Estimates for ideal, clean interfaces

Compound	Method	Remark	Work of separation [J m⁻²]
Pm-3m strontium titanate (100)/Fm-3m germanium telluride (100)	estimated r²SCAN+rVV10	-	0.6
Fm-3m ThN(100) on P-4m2 InGaAs2(100) [zincblende (110)]	estimated r²SCAN+rVV10	this method failed a lab check: work of separation	1.43
Pm-3m HoRh(110)/C2/m Nb2Se(001)	estimated r²SCAN+rVV10	-	1.96
P-4m2 InGaP2(112) [zincblende (110)]/R-3 calcium stannate (10-14)	estimated r²SCAN+rVV10	-	1.44
Fm-3m LiBr(100) on I41/amd NbBO4(110)	estimated r²SCAN+rVV10	-	0.45
Pnma bismuth trifluoride (100)/F-43m copper(I) iodide (111)B	estimated r²SCAN+rVV10	-	0.35
potassium(110)/cobalt monosilicide (001) (FeSi type) interface	estimated r²SCAN+rVV10	this method has passed no lab check, and failed one on pairs that react	1.27
Pnma SrNbO3(101)/Pm-3m thorium monotelluride (110)	estimated r²SCAN+rVV10	-	1.99